Crystal	Symmetry	Theory	v_t [km s⁻¹]
RhGaCa3O6	R-3c	ML-r²SCAN	3.69